Approximate values from a learned model for known or invented materials (not simulated directly).

- Rb$_{7}$Na$_{15}$Cl$_{10}$O$_{10}$ (I4/mcm): ML-r²SCAN+rVV10 energy of the next conduction band above the lowest one 0.24 eV
- Li$_{2}$EuSiSe$_{4}$ (I$\bar{4}$2m): ML-r2SCAN ΔE to next VB (same spin) 0.000 eV
- Ir (111) in contact with W$_{2}$B (101): ML-r²SCAN+rVV10 (remark: this method failed a lab check) Young's contact angle 31 deg
- MgNi$_{3}$Au$_{3}$F$_{17}$ (P3): ML-r2SCAN F$_{vib}$ including zero-point energy at 100 K 49.7 meV per atom
- Li$_{4}$La$_{3}$YTe$_{2}$Se$_{6}$ (C2/c): ML-r2SCAN atomic volume 27.3 Å³ per atom
- Nb$_{2}$Sn (I4/mmm): ML-r2SCAN imaginary part of the interband dielectric function at 1.25 eV 30.6
- Ni$_{2}$Pd$_{3}$O$_{8}$ (P2$_{1}$/m): ML-r²SCAN+U estimated min. direct gap 1.25 eV
- Li$_{2}$TcV(P$_{2}$O$_{7}$)$_{2}$ (P1): ML-r²SCAN+U shifted to the HSE06 gap long-wavelength limit of the optical refractive index n$_{∞}$ 1.71
- P-4m2 AlGaAs2(100) [zincblende (110)] on Pmc21 ScAlN2(010) [wurtzite (10-10)]: ML-r²SCAN+rVV10 closest atomic contact across the interface 1.87 Å
- LiIn$_{2}$AgGeS$_{6}$ (C2/c): ML-HSE06 clamped-ion polarisability 35.0 Å³ per formula unit
- PdNi$_{4}$In$_{3}$ (P4/mmm): ML-r2SCAN optical dielectric constant (imaginary part, 633 nm) 12.7
- BaMgO$_{3}$ (R$\bar{3}$m), neutral oxygen vacancy (VO): ML-r2SCAN change in net magnetic moment per vacancy -0.042 μ_B
- CrAuF (Pc): ML-r²SCAN+rVV10 DOS at E$_{F}$ 0.200 per eV per atom
- ZnTaW$_{6}$ (P4/mmm): ML-r2SCAN product of resistivity and mean free path 12.1 ×10⁻¹⁶ Ω m²
- Ba$_{2}$CdCl$_{6}$ (P2$_{1}$/c): ML-r²SCAN+rVV10 m$_{dh}$* 8.6 m₀
- KAg2TlBr6 (R3): ML-r²SCAN+rVV10 shifted to the HSE06 gap optical anisotropy Δn (589 nm) 0.092
- Sr3Ga2ZrO8 (P-3m1): ML-r²SCAN+U density 5.05 g cm⁻³
- CsAlH$_{4}$ (caesium aluminium hydride) (Pnma): ML-r2SCAN estimated hydrostatic deformation potential of the gap (dE_g/dlnV) 0.86 eV
- LiBa$_{2}$Al(CN$_{2}$)$_{4}$ (C2/c): ML-r2SCAN m*$_{DOS}$ (electrons) 1.71 m₀
- La$_{3}$MnGaS$_{7}$ (P6$_{3}$): ML-r2SCAN electron mass m* in the basal (ab) plane 10.8 m₀
- Ti$_{2}$CrGa$_{5}$ (P4/mmm): ML-r2SCAN width of the hyperbolic frequency range 0.000 eV
- TaAl$_{3}$Ga$_{2}$Pt$_{16}$ (R$\bar{3}$): ML-r2SCAN C44 98.4 GPa
- ZrNb$_{3}$Fe$_{2}$Sn$_{2}$C$_{3}$ (Cmcm): ML-r2SCAN C66 89.7 GPa
- Mo3Cr3Al8 (Pmm2): ML-r2SCAN v$_{l}$ 6.90 km s⁻¹
- MgGa$_{2}$Se$_{4}$ (magnesium gallium selenide) (I$\bar{4}$): ML-r²SCAN + spin-orbit coupling α (VB spin splitting) 0.1176 eV Å
- Na$_{3}$PaGe$_{2}$O$_{8}$ (P$\bar{3}$m1): ML-r2SCAN m$_{dh}$* 7.6 m₀
- Sr4PdO5 (I4/m): ML-r2SCAN m$_{h}$* along c 3.3 m₀
- La17Zr21Al14Co7Pd2 (Pm): ML-r2SCAN density 6.11 g cm⁻³
- Al$_{0.125}$Ga$_{0.875}$As$_{0.5}$P$_{0.5}$/GaP interface, pseudomorphic on GaAs(110): ML-HSE06 + spin-orbit coupling estimated band gap of Al$_{0.125}$Ga$_{0.875}$As$_{0.5}$P$_{0.5}$ 1.78 eV
- K2NiF5 (Pnma): ML-r²SCAN+U negative ratio of transverse to axial strain 0.269
- I41/amd ZrSiO4(100) on Pm-3m SrTiO3(110): ML-r²SCAN+rVV10 interface dipole 1.11 eV
- Cu$_{3}$S$_{2}$Cl$_{2}$ (P2/m): ML-r2SCAN density 4.16 g cm⁻³